Machine-learning estimates, not calculations

compound, space group, system, theory, remark, result
Ge, Fd-3m, "migration of interstitial Cl, diamond-cubic, charge -1", estimated HSE06, -, energy barrier for diffusion (excluding formation) 1.15 eV
beta-Ga2O3, C2/m, complex of Ca occupying one Ga site and F at an interstitial site at nearest-neighbour separation, ML-predicted HSE06, shallow levels aren't counted, transition level above valence band (+1/0) 0.47 eV
tetragonal ZrO2, -, S on interstitial sites carrying total charge -2, ML-predicted r2SCAN, -, migration barrier 1.26 eV
wurtzite GaN, -, interstitial Cu next to interstitial Ga, ML-HSE06, -, Fermi-level-dependent binding energy at the conduction band's bottom 1.66 eV
InGaZnO4, P2/m, "F_O substitutional defect and the As_Zn substitutional defect on neighbouring sites, an ordered alloy", surrogate HSE06, shallow levels aren't counted, transition level above valence band (+3/+2) 1.26 eV
α-Al2O3, -, Ba_Al substitutional defect and one As atom in place of a host O atom on neighbouring sites, ML-predicted HSE06, -, binding energy associated with As_O(+2) + Ba_Al(0) → As_O–Ba_Al(+2) 3.79 eV
orthorhombic Si2N2O, -, C at a site normally held by N with S occupying one O site as its nearest neighbour, ML-HSE06, shallow levels aren't counted, +1/0 charge-state transition energy above the VBM 1.46 eV
3C-SiC, F-43m, first-neighbour pair formed by one Na atom in place of a host Si atom and the Al-on-Si substitution, ML-estimated HSE06, -, binding energy of the complex formed via Al_Si(-1) + Na_Si(-1) → Al_Si–Na_Si(-2) -0.27 eV